## orthorhombic La₆YIn₅ in #65
ML-DFT-r2SCAN results
plasma energy ħω_p: 2.31 eV